To the reader: each result here is what a machine-learned model estimates the named functional would give, not a calculation or measurement. Some random noise has been added.

The estimated HSE06 pair binding energy (energy of the isolated neutral defects minus that of the neutral pair) for a substitutional P atom with Re on the Ge sublattice as its nearest neighbour in germanium is about 1.89 eV.
We consider the Be_Zn substitutional defect and interstitial Zn in adjacent positions in the ZnO lattice (remark: all defects neutral), for which the estimated HSE06 defect-defect binding energy is about 0.53 eV.
For a system consisting of the vacancy-centred Be2N2V cluster in Ge, the estimated HSE06 full dissociation energy (cost of separating the cluster into a vacancy and individual dopants, all neutral) is 4.41 eV.
The neutral binding energy (referenced to the two isolated neutral defects, positive if pairing is favoured) that estimated HSE06 assigns to the Cd_Ga substitutional defect and an extra C atom between lattice sites in adjacent positions in the In0.5Ga0.5As, with In and Ga in alternate (001) planes (the real alloy is mostly random) lattice is 1.3 eV.
The table lists the estimated HSE06 pair binding energy (energy of the isolated neutral defects minus that of the neutral pair) for one As atom in place of a host Si atom next to the Te_O substitutional defect in HfSiO4 (I41/amd) as 0.3 eV.
At the estimated HSE06 level, the pair stabilization energy (energy saved by combining two neutral defects into a neutral complex) for the nearest-neighbour pair of substitutional Mg and a single Ca atom replacing Si in Si (Fd-3m) is 2.2 eV.
Going by estimated r2SCAN+rVV10, the relaxed work of separation (cost per unit area of detaching the film, with the impurity on the more favourable face) for Ag(111) on α-cristobalite-type SiO2(101) with 4.9 H atoms per square nanometre trapped beneath the film (remark: this method failed a lab check: a work of adhesion's change between two substrates) should be 0.3 J/m².
Property: relaxed film-substrate work of separation; system: Ni(001) on ilmenite-type MgTiO3(10-14) with Cr at an areal density of 12.0 nm^-2 where the two meet (remark: not checked against measurements); estimated r2SCAN value: 1.43 J/m².
For reference, the estimated r2SCAN+rVV10 relaxed separation work for Pd(111) on CaO(110) (rock salt structure) with 7.7 atoms of Ti per square nanometre where the two meet (remark: this method failed a lab check: a work of adhesion's change between two substrates) is about 2.7 J/m2.
The estimated HSE06 result for the defect-pair binding energy (all species neutral, positive for attraction) of Hf at a site normally held by Si in the first coordination shell of F occupying one Ge site in SiGe, ordered as zinc blende (the real alloy is random) is 3.1 eV.
Density functional theory with estimated HSE06 puts the association energy (energy released on pairing, with all species neutral) for a single Hf atom replacing Al next to Sb on the O sublattice in α-Al2O3 at 3.5 eV.
In this work, the work of separation for Pt(111) on O-ended delafossite-type PtCoO2(0001) with 1.3e15 atoms/cm² of Cl between them (remark: this method has passed no lab check, and failed one on pairs that react) at the estimated r2SCAN+rVV10 level is 0.3 J/m².
The entry for an extra Nb atom between lattice sites at the junction of amorphous Ba0.8La0.2O1.1 and Si(001) (remark: an idealized interface; a learned potential made the glass) records the estimated r2SCAN segregation energy (energy change on moving the dopant from inside the semiconductor to its most stable interface site) as about -0.3 eV.
Going by estimated HSE06, the binding energy (energy released when two neutral defects form a neutral pair) for interstitial O next to the Sr_Si substitutional defect in Si should be 1.3 eV.
At the estimated r2SCAN level, the best-site segregation energy (interface minus semiconductor interior) for the Cu interstitial at an interface site in the TiN (rock salt)/Si(111) stack (remark: an idealized interface) is about -1.4 eV.
